Learned estimates of DFT results (not first-principles results).

Pt(111) on BaWO4(001) (scheelite structure); ML-r2SCAN+rVV10 with HSE06 band edges; electron Schottky barrier 2.9 eV
InxGa1−xAs (x = 0.8125)/Zn0.75Cd0.25Se0.1875Te0.8125 interface on GaSb(110); ML-HSE06 + SOC (remark: this method failed a lab check); conduction-band offset (Zn0.75Cd0.25Se0.1875Te0.8125 minus In0.8125Ga0.1875As) 1.2 eV